## Bi3N2F3 in C2/m
ML-r²SCANh results
predicted band gap E$_{g}$: 2.47 eV